Properties predicted by machine learning (not simulated directly)

Formula  Symmetry  Theory  Static permittivity
trigonal RaSrCa6Al18O37  P3m1  ML-DFT (r2SCAN)  11
trigonal Rb3Mg2MnCl9  P-3m1  ML-r²SCAN+U+rVV10 and HSE06  8
monoclinic LaHfTaW2MoS10  P2_1/m  ML-r²SCAN and r²SCAN+rVV10  17
trigonal RbPa(PO4)2  P-3  ML-r²SCAN+D4  8
monoclinic ZnSbP  C2  ML-r²SCAN and r²SCAN+rVV10  19
GaTaO4  I41/a  ML-PBE0  27
orthorhombic MgMnPt2O6  Cmme  ML-r²SCAN+U and HSE06  12
orthorhombic NpCdSiO6  Cmmm  ML-r²SCAN+U, with HSE06's ε∞  14